Machine-learning estimates for real and hypothetical materials.

ML-r2SCAN+rVV10 with HSE06 band edges run on zirconium ditelluride contact to 1L-ZrSe2 (remark: this method failed a lab check) finished: electron injection barrier = 0.3 eV
ML-r2SCAN+rVV10 with HSE06 band edges run on cobalt disilicide (110) contact to 1L-SnS2 (remark: this method failed a lab check) finished: electron injection barrier = 0.6 eV
ML-r2SCAN+rVV10 with HSE06 band edges run on monolayer Sb2Te3 on Mo(110) (remark: this method failed a lab check) finished: electron injection barrier = -0.3 eV
ML-r2SCAN+rVV10 with HSE06 band edges run on monolayer ZrS2 on Mo(110) (remark: this method failed a lab check) finished: electron injection barrier = 0.6 eV
ML-r2SCAN+rVV10 with HSE06 band edges run on niobium diselenide contact to 1L-ZrS2 (remark: this method failed a lab check) finished: electron injection barrier = 0.7 eV
ML-r2SCAN+rVV10 with HSE06 band edges run on monolayer ZrS2 on Hf(10-10) (remark: this method failed a lab check) finished: electron injection barrier = 0.6 eV
ML-r2SCAN+rVV10 with HSE06 band edges run on zinc(0001) contact to 1L-MoTe2 (remark: this method failed a lab check) finished: electron injection barrier = 0.5 eV
ML-r2SCAN+rVV10 with HSE06 band edges run on hafnium ditelluride contact to 1L-α-In2Se3 (tetrahedral indium down) (remark: this method failed a lab check) finished: electron injection barrier = 0.9 eV